# Machine-learning estimates for known or invented materials (not first-principles results)

ML-G0W0 with spin-orbit coupling gives the lithium zinc arsenide LiZnAs (F4̄3m, No. 216) an estimated energy gap of 1.49 eV.